# ML estimates for known or invented materials

Calculations on the Ru (101̄0)–1L WSSe (Se side down) interface with ML-r²SCAN+rVV10 yield an ideal work of separation (unrelaxed) of 1.3 J/m^2.